Surrogate-model predictions

Crystal & Method & Remark & Work per unit area to separate the interface into two free surfaces [J/m²] \\
\hline
tetragonal BiOCl(001) with a rhombohedral Ba3Nb2O8(01-12) overlayer & ML-r²SCAN+rVV10 & - & 0.35 \\
rhombohedral Ti2O3(0001) with a TaN(10-10) [P-62m] overlayer & ML-r²SCAN+rVV10 & - & 3.49 \\
tetragonal FePt(001) with an orthorhombic PtSi(011) overlayer & ML-r²SCAN+rVV10 & - & 3.59 \\
tetragonal BaTiO3(100) with an orthorhombic Cr3C2(001) overlayer & ML-r²SCAN+rVV10 & this method failed a lab check: work of separation & 3.41 \\
rhombohedral RbLaO2(0001) with a tetragonal Ti4O5(101) overlayer & ML-r²SCAN+rVV10 & this method failed a lab check: work of separation & 0.43 \\
Pm-3m TbHg(110) on Fd-3m ZrW2(111) & ML-r²SCAN+rVV10 & - & 3.43 \\
P63/mmc Ru(0001) on Pm-3m LaPd3(111) & ML-r²SCAN+rVV10 & - & 3.33 \\
cubic LaN(100) with a cubic Mg3NF3(100) overlayer & ML-r²SCAN+rVV10 & - & 0.78 \\
D0a TaNi3(001) with a bcc Ta(100) overlayer & ML-r²SCAN+rVV10 & - & 4.73 \\
rhombohedral KSmS2(10-11) with a rhombohedral Al2O3(11-23) overlayer & ML-r²SCAN+rVV10 & - & 1.06 \\
Fm-3m NaH(100) on P4/nmm WO3(001) & ML-r²SCAN+rVV10 & - & 0.5 \\
tetragonal Fe2B(101) with an orthorhombic ZrSi(111) overlayer & ML-r²SCAN+rVV10 & - & 3.3 \\
monoclinic As2Te3(001) with a hexagonal Ti(10-10) overlayer & ML-r²SCAN+rVV10 & this method failed a lab check: work of separation & 3.62 \\
tetragonal AlInAs2(112) [zincblende (110)] with a tetragonal AgYTe2(100) overlayer & ML-r²SCAN+rVV10 & - & 0.41 \\
tetragonal SrO2(001) with a cubic LuS(100) overlayer & ML-r²SCAN+rVV10 & this method failed a lab check: work of separation & 2.93 \\
rhombohedral BaSnF6(01-12) with a tetragonal TiAl(101) overlayer & ML-r²SCAN+rVV10 & this method failed a lab check: work of separation & 1.73 \\
P-3m1 TiSe2(0001) on I4/mmm Cs2HgO2(110) & ML-r²SCAN+rVV10 & this method failed a lab check: work of separation & 0.34 \\
Fm-3m Pt(111) on Cc Cu2SiS3(010) & ML-r²SCAN+rVV10 & this method failed a lab check: work of separation & 2.13 \\
I4/mcm CoSn2(110) on R-3m Ti8C5(0001) & ML-r²SCAN+rVV10 & - & 3.49 \\
P4/nmm ZrSiSe(001) on Pnnm CrB4(100) & ML-r²SCAN+rVV10 & - & 2.1 \\
tetragonal CuGaS2(110) with a hexagonal C(0001) overlayer & ML-r²SCAN+rVV10 & this method failed a lab check: work of separation & 0.26 \\
rhombohedral RbHoO2(10-11) with a hexagonal VB2(10-11) overlayer & ML-r²SCAN+rVV10 & this method failed a lab check: work of separation & 0.61 \\
I4/mmm Hf3Te2(001) on Pca21 HfO2(100) & ML-r²SCAN+rVV10 & this method failed a lab check: work of separation & 0.54 \\
trigonal ZrS2(0001) with a triclinic In4Sn3O12(01-1) overlayer & ML-r²SCAN+rVV10 & - & 0.61 \\
rhombohedral InBO3(10-14) with a rhombohedral HgIn(01-12) overlayer & ML-r²SCAN+rVV10 & this method failed a lab check: work of separation & 0.8 \\
rutile RuO2(110) with a cubic MgPd(110) overlayer & ML-r²SCAN+rVV10 & - & 2.48 \\
fcc Th(111) with a WC-type ZrTe(11-20) overlayer & ML-r²SCAN+rVV10 & - & 2.05 \\
C2/c BiVO4(010) on R-3m B(01-12) & ML-r²SCAN+rVV10 & - & 3.29 \\
CsCl-type NdHg(111) with a hexagonal Ru(10-11) overlayer & ML-r²SCAN+rVV10 & - & 3.47 \\
R3m GeTe(11-20) on P41212 SiO2(100) & ML-r²SCAN+rVV10 & - & 1.42 \\
Im-3m Mo(100) on Pnna GeAsSe(001) & ML-r²SCAN+rVV10 & this method failed a lab check: work of separation & 2.7 \\
P6/mmm AlB2(0001) on P63/mmc Hf2S(0001) & ML-r²SCAN+rVV10 & - & 5.08 \\